Estimated by a model fitted to DFT

Formula & Method & Remark & Interface separation energy [J/m2] \\
\hline
V$_{5}$Si$_{3}$(100) on NdTe(100) & surrogate r2SCAN+rVV10 & - & 2.4 \\
Fm-3m CoSi2(111) on Fm-3m NiSi2(110) & surrogate r2SCAN+rVV10 & - & 2.2 \\
P21/m ZrSe3(001) on Fm-3m LaN(100) & surrogate r2SCAN+rVV10 & - & 0.9 \\
InTe(111) on VB(001) & surrogate r2SCAN+rVV10 & - & 1.8 \\
Hf$_{3}$AlN(010) on Sc$_{3}$InN(110) & surrogate r2SCAN+rVV10 & - & 2.6 \\
WS$_{2}$(0001) on Te$_{2}$O$_{5}$(10$\bar{1}$) & surrogate r2SCAN+rVV10 & - & 0.3 \\
PtCoO$_{2}$(0001) on orthorhombic BaTiO$_{3}$(100) & surrogate r2SCAN+rVV10 & this method failed a lab check: work of separation & 3 \\
WSi$_{2}$(001) on Ba$_{2}$OTe(001) & surrogate r2SCAN+rVV10 & this method failed a lab check: work of separation & 0.7 \\
Pm-3m LuMg(100) on R-3c LaAlO3(10-14) & surrogate r2SCAN+rVV10 & this method failed a lab check: work of separation & 2.1 \\
P6/mmm La10Si8O3(10-10) on Pnma LaGaO3(110) & surrogate r2SCAN+rVV10 & this method failed a lab check: work of separation & 1.6 \\
Rh$_{2}$P(111) on TbZn(111) & surrogate r2SCAN+rVV10 & - & 3.2 \\
TmOI(001) on AlInN$_{2}$(110) [wurtzite (10-10)] & surrogate r2SCAN+rVV10 & - & 0.4 \\
Mo(110) on YPtSb(100) & surrogate r2SCAN+rVV10 & this method failed a lab check: work of separation & 2.7 \\
CrB(010) on SnO$_{2}$(101) & surrogate r2SCAN+rVV10 & this method failed a lab check: work of separation & 3.2 \\
Ru$_{5}$Si$_{3}$(110) on VB(001) & surrogate r2SCAN+rVV10 & - & 5.6 \\
I-42d AgInS2(101) on I-42d MgGeP2(101) & surrogate r2SCAN+rVV10 & - & 1.3 \\